crystal	space group	case	method	remark	result
Au₂BiY	Fm-3m	-	ML-r2SCAN	-	intrinsic resistivity at 300 K 39.1 micro-ohm cm
CoSe bilayer	-	-	ML-r²SCAN+rVV10	this method failed a lab check	work of separation W_sep 0.380 J m-2
BSi₂Ti₆	P-62m	-	ML-PBEsol	-	intrinsic resistivity at 300 K 25.2 micro-ohm cm
amorphous Ti66In34 oxide	-	-	ML-r²SCAN+rVV10	a learned potential made the glass	formation energy -2.90 eV/atom
RbKHgF6	P312	-	ML-HSE06	-	estimated Eg 2.62 eV
La3Hf2N7	Pbcm	-	ML-r2SCAN	-	hole mass 1.36 m0
hexagonal MoTe₂(0001)/monoclinic BiVO₄(010) heterojunction	-	-	ML-r²SCAN+rVV10 with HSE06 band edges	-	VBM of MoTe₂ relative to BiVO₄ 2.34 eV
CoNiTi	P-3m1	Co–Ni antisite pair, charge: 0	ML-r2SCAN	-	formation energy of a close antisite pair -0.18 eV
AlCu₂GaSe₄	I-42m	point defect Si(Al)	ML-r²SCAN with HSE06 band edges	further charges may be stable	(+1/0) level relative to the valence band maximum 1.36 eV
As(0001)/monolayer PtSe₂	-	-	ML-r²SCAN+rVV10 with HSE06 band edges	this method failed a lab check	n-type Schottky barrier height 0.42 eV
Sr2AmTaO6	P21/c	-	ML-r2SCAN	-	estimated Eg 0.51 eV
Ag₈GaMo₂	P2₁/m	(10-1) face	ML-r2SCAN	-	E_surf 1.07 J m-2
Nd(HF)(BF4)2F	P21/m	-	ML-r2SCAN	-	shear modulus 21.5 GPa
Al₅As₂B₄InSb₈	P2	(001) face	ML-r2SCAN	-	E_surf 0.75 J m-2
β-(AlₓGa₁₋ₓ)₂O₃ (x = 0.625)/β-Ga₂O₃ heterojunction (substrate: β-In₀.₂₅Ga₁.₇₅O₃(001))	-	-	an ML model of a dielectric-dependent hybrid + spin-orbit coupling	this method failed a lab check	CBM of β-Ga₂O₃ relative to β-Al₁.₂₅Ga₀.₇₅O₃ -1.07 eV
MgO₆RaSi₂	C2/c	Ra–Mg antisite pair, charge: 0	ML-r2SCAN	-	formation energy of a close antisite pair 3.80 eV